These calculated values have been blurred a little, so none is exact.

Going by approximate HSE, the metastable transition level below conduction band (-1/-2) for a pair made of Li incorporated on the Zn sublattice and Li incorporated on the Zn sublattice in zinc blende ZnSe (F-43m) should be 1.98 eV.
Approximate HSE metastable transition level below conduction band (+2/+1) for a pair made of N incorporated on the O sublattice and H in an interstitial position in hexagonal lanthanum(III) oxide (P-3m1) (remark: the host may rearrange around N_O–H_i(+2)): 3.43 eV.
The approximate HSE value of the metastable transition level below conduction band (0/-1) for a pair made of Cl incorporated on the O sublattice and Sr incorporated on the Zr sublattice in baddeleyite (zirconium oxide) is about 4.19 eV.
For a system consisting of a pair made of Hf incorporated on the Zr sublattice and a Zr-site vacancy in monoclinic zirconium oxide (P21/c) (remark: Hf_Zr–v_Zr can rearrange into a lower defect), the approximate HSE metastable transition level below conduction band (-2/-3) is about 2.52 eV.
With approximate HSE, the metastable transition level below conduction band (-2/-3) for W on Hf's site in HfO2 (Pca21) is 1.1 eV.
Q: What is the approximate HSE metastable transition level below conduction band (+5/+4) for a pair made of C incorporated on the O sublattice and H in an interstitial position in monoclinic hafnium dioxide (remark: C_O–H_i(+5) may not be converged)? A: about 3.45 eV.
The short answer is that the approximate HSE metastable transition level below conduction band (+2/+1) for a pair made of P incorporated on the Si sublattice and P incorporated on the Si sublattice in β-silicon nitride (P63/m) is 2.37 eV.
